{"formula": "Cu₂WO₅", "sg": "C2/c, no. 15", "xc": "ML-DFT-HSE06", "estimated electronic band gap [eV]": 3.10}